Neural-network predictions for materials that may not exist (not calculations):

| Compound | Space group | System | Theory | Remark | E_vac − E_VBM [eV] |
|---|---|---|---|---|---|
| KTbS2 | R-3m | (11-20) surface | ML-r2SCAN+rVV10 | 4f levels left out | 4.9 |
| (001)-oriented AsBrF2 surface | Ama2 | - | ML-r2SCAN meta-GGA | - | 7.6 |